Surrogate-model predictions for real and hypothetical materials (not calculations):

With ML-r2SCAN shifted to the HSE06 gap, we obtain for Sr5Tm8Zn4O21 (space group I4/m) a refractive index at 589 nm (along c) of 1.94.
With ML-r2SCAN and r2SCAN+rVV10, we obtain for SeS₂ (space group P6₃mc, #186) a highest polar longitudinal frequency of 386 cm-1.